Estimates for ideal, clean interfaces

With ML-estimated r2SCAN+rVV10, we obtain for Pm-3m PbTiO3(110) on I-42d CuAlSe2(110) a work of interfacial separation of 1.6 J m⁻².